Surrogate-model predictions for materials that may not exist (not calculations)

We ran ML-r2SCAN+rVV10 on InS (010) deposited on Fe3Si (110), lattice match 3 (remark: this method failed a lab check) and found that its ideal work of separation is 2.17 J/m². We ran ML-r2SCAN+U+rVV10 on trigonal NaLiMoCl6 [P-31c] and found that its estimated energy gap is 1.02 eV. When Y2Bi10Te7O12 [Imma] is calculated with ML-r2SCAN+rVV10, the estimated energy gap is 0.00 eV. When triclinic Rb2ZnPu3O12 [P-1] is calculated with ML-r2SCAN+U, the E_form is -2.31 eV per atom. We ran ML-r²SCAN on a neutral zinc monovacancy (V_Zn) in tetragonal Cu5ZnP [P4/mmm] (Zn-rich) and found that its formation enthalpy is 1.09 eV. When Pt7Cu on Ga2AsSb(110) is calculated with ML-r2SCAN with HSE06 band edges (remark: this method failed a lab check), the Schottky barrier height for electrons is 0.19 eV. When rhombohedral Y3PdZn8 [R3m] is calculated with ML-r²SCAN, the estimated energy gap is 0.00 eV. When amorphous As55La20Ta17Sc8 oxynitride with 6% N is calculated with ML-r²SCAN (remark: a learned potential made the glass), the formation energy per atom (ΔEf) is -2.51 eV per atom. We ran ML-r²SCAN on monoclinic K2S (dipotassium monosulfide) [P21/m] and found that its shear modulus μ is 9.2 GPa. When orthorhombic Hf2CuNi3Sb2(001) [Amm2] is calculated with ML-r²SCAN, the work function Φ is 4.38 eV. We ran ML-HSE06 with spin–orbit coupling on the Cd0.0625Mg0.9375Se0.6875Te0.3125/InxGa1−xSb (x = 0.25) heterojunction, strained to Al0.6875Ga0.3125Sb (001) (remark: this method failed a lab check) and found that its conduction-band offset (second layer minus the first layer) is -0.50 eV. We ran ML-r²SCAN on rhombohedral Li3PdIn4(11-20) [R-3m] and found that its work function Φ is 3.87 eV. When tetragonal ScAlSi4Ni3Ir [P4/mmm] is calculated with ML-r²SCAN, the shear modulus μ is 75 GPa. We ran ML-r2SCAN+rVV10 on glassy C60Si32H8 (density 2.204 g/cm³) (remark: a learned potential made the glass) and found that its E is 165 GPa. We ran ML-r2SCAN+rVV10 on tetragonal Y10Sb8PN(111) [I4/mmm] and found that its work function Φ is 3.97 eV. We ran ML-HSE06 on monoclinic BaCuBS3 [P21] (remark: without LO-TO splitting) and found that its highest optical phonon frequency at Γ is 903 1/cm. We ran ML-r²SCAN on glassy Si78C22 (density 2.384 g/cm³) (remark: a learned potential made the glass) and found that its total dielectric constant (electronic + ionic) is 17.6. We ran ML-r²SCAN on triclinic Ag2TeF8(111) [P-1] and found that its IP is 7.91 eV. We ran ML-r2SCAN+U, with HSE06's ε∞ on NaAsFeUO6 [Pm] and found that its εs is 16.8. When hexagonal ScZrGe(21-30) [P-62m] is calculated with ML-r²SCAN, the E_surf is 1.65 J/m². We ran ML-r²SCAN on the (0001) surface plane of rhombohedral HfMo2O8 (hafnium molybdate) [R-3m] (from the bulk band edges) and found that its IP is 9.30 eV. We ran ML-r2SCAN+rVV10 with HSE06 band edges on an Al (111) coating on Hf-terminated SrHfO3 (010) and found that its Schottky barrier height for electrons is 1.73 eV. We ran ML-r²SCAN on tetragonal Cu12ZnGe3 [P4/mmm] and found that its average linear thermal expansivity at T = 300 K is 17.9 ppm/K. When amorphous Si32As11S57 is calculated with ML-HSE06 (remark: a learned potential made the glass), the estimated energy gap excluding band tails is 3.27 eV.